Learned estimates of DFT results for materials that may not exist:

When Cs3Mg2H7 in I4/mmm is calculated with ML-r2SCAN shifted to the HSE06 gap, the absorption coefficient at 589 nm from direct transitions is 0.0 per μm.

We ran ML-r2SCAN+rVV10 on Cr$_4$SnTe$_8$ in No. 216 and found that its bulk modulus B is 40 GPa.

We ran ML-r2SCAN and r2SCAN+rVV10 on C10H14O3 in P21 and found that its reflectivity below the band gap is 0.0530.

We ran ML-r2SCAN+rVV10 on Ba3Tl4In6Te6Se12 in Pmn21 (at 300 K) and found that its phononic thermal diffusivity is 0.280 mm²/s.

We ran ML-r2SCAN meta-GGA on Ba7Br2F12 in P-6 and found that its hole Fröhlich coupling constant is 13.8.

When RbRh$_5$SSe$_{11}$Zn$_4$ in No. 12 is calculated with ML-r2SCAN with spin–orbit coupling, the CB spin splitting is 0.0 meV.

When CaGa$_{14}$Sn in No. 38 is calculated with ML-r2SCAN meta-GGA, the rms band velocity at the Fermi level is 9.1 ×10⁵ m/s.

We ran ML-r2SCAN meta-GGA on CuPt$_3$ in No. 47 and found that its asymptotic Curie temperature is 91 K.

When NiGe3 in I4/mmm is calculated with ML-r2SCAN meta-GGA, the Debye temp. is 324 K.

When CuPd$_2$Sr$_3$ in No. 62 is calculated with ML-r2SCAN meta-GGA, the E$_{coh}$ is 3.34 eV atom⁻¹.

When PbBPO6 in P-31c is calculated with ML-r2SCAN shifted to the HSE06 gap, the index of refraction at 589 nm for light polarized perpendicular to the c-axis is 2.17.

We ran ML-r2SCAN meta-GGA on MgSi$_2$Sm in No. 63 and found that its imaginary part of the dielectric constant due to interband transitions at 5 eV is 9.1.